Estimates for ideal, clean interfaces

Task: estimate the estimated r2SCAN+rVV10 result for C2/m TaSb2(001) on Pm-3m TiRu(110).
Answer: work of separation 3.95 J/m²

Task: estimate the estimated r2SCAN+rVV10 result for P63/mmc NiAs(10-10) on Fm-3m KH(100) (remark: this method failed a lab check: work of separation).
Answer: work of separation 0.39 J/m²

Q: What does estimated r2SCAN+rVV10 give for palmierite-type Sr<sub>3</sub>V<sub>2</sub>O<sub>8</sub>(01-12) with a cubic TiC(100) overlayer (remark: this method failed a lab check: work of separation)?
A: The work of separation is 0.74 J/m².

Task: estimate the estimated r2SCAN+rVV10 result for Zr-terminated SrZrO<sub>3</sub>(010) (orthorhombic perovskite type) covered by Ru(0001) (remark: this method failed a lab check: a work of adhesion's change between two substrates).
Answer: work of separation 1.7 J/m²

Task: estimate the estimated r2SCAN+rVV10 result for anti-Ruddlesden-Popper Ca<sub>4</sub>P<sub>2</sub>O(101) with a hexagonal Mo<sub>2</sub>GaC(0001) overlayer (remark: this method failed a lab check: work of separation).
Answer: work of separation 2.21 J/m²

Q: What does estimated r2SCAN+rVV10 give for N-terminated Ta<sub>2</sub>N(0001) (ε-Fe2N type) covered by CuZn(110) (remark: this method has passed no lab check, and failed one on pairs that react)?
A: The work of separation is 1.84 J/m².

Task: estimate the estimated r2SCAN+rVV10 result for P63/mmc Ti2AlN(0001) on P21/c ZnAs2(100) (remark: this method failed a lab check: work of separation).
Answer: work of separation 2.41 J/m²

Q: What does estimated r2SCAN+rVV10 give for rhombohedral RbHoSe<sub>2</sub>(0001) with a β-W(100) overlayer (remark: this method failed a lab check: work of separation)?
A: The work of separation is 0.39 J/m².

Task: estimate the estimated r2SCAN+rVV10 result for tetragonal Ca<sub>3</sub>BN<sub>3</sub>(110) with a tetragonal Pd<sub>4</sub>Se(100) overlayer (remark: this method failed a lab check: work of separation).
Answer: work of separation 1.97 J/m²

Q: What does estimated r2SCAN+rVV10 give for Pm-3n V3Sn(111) on P42/mmc PtS(100) (remark: this method failed a lab check: work of separation)?
A: The work of separation is 3.85 J/m².

Q: What does estimated r2SCAN+rVV10 give for rhombohedral RbLuO<sub>2</sub>(0001) with an orthorhombic Nb<sub>2</sub>C(100) overlayer (remark: this method failed a lab check: work of separation)?
A: The work of separation is 0.27 J/m².

Task: estimate the estimated r2SCAN+rVV10 result for tetragonal NaMgAs(101) with a perovskite Ti<sub>3</sub>AlC(100) overlayer (remark: this method failed a lab check: work of separation).
Answer: work of separation 1.53 J/m²

Q: What does estimated r2SCAN+rVV10 give for tetragonal KrF<sub>2</sub>(112) with an orthorhombic PtGe<sub>2</sub>(010) overlayer (remark: this method failed a lab check: work of separation)?
A: The work of separation is 3.54 J/m².

Task: estimate the estimated r2SCAN+rVV10 result for orthorhombic Zn<sub>2</sub>SnO<sub>4</sub>(001) [spinel (100)] with a fcc Pt(100) overlayer (remark: this method failed a lab check: work of separation).
Answer: work of separation 2.04 J/m²

Q: What does estimated r2SCAN+rVV10 give for cubic YZn(100) with a cubic TaC(100) overlayer?
A: The work of separation is 2.67 J/m².

Q: What does estimated r2SCAN+rVV10 give for fcc Pd(110) with a body-centered tetragonal In(110) overlayer?
A: The work of separation is 3.71 J/m².